1. monoclinic SnHAsO3 in #9: ML-r²SCAN+rVV10 and r²SCAN maximum e_33 over all directions 0.93 C/m2
2. tetragonal RhCd2Ni2 intermetallic in #139: ML-DFT (r2SCAN) ε_2^inter(1 eV) 40.1